# Machine-learning estimates for known or invented materials (not simulated directly)

With ML-DFT (r2SCAN), we obtain for Mg2PtCu3 [#166] an E_f of -0.37 eV per atom.
With ML-DFT (r2SCAN), we obtain for Zr4NiGe3 [#123] an E_f of -0.76 eV per atom.
With ML-DFT (r2SCAN), we obtain for Mo8Si15Sb [#99] an E_f of -0.37 eV per atom.
With ML-DFT (r2SCAN), we obtain for Rb3La2AuS4 [#14] an E_f of -1.79 eV per atom.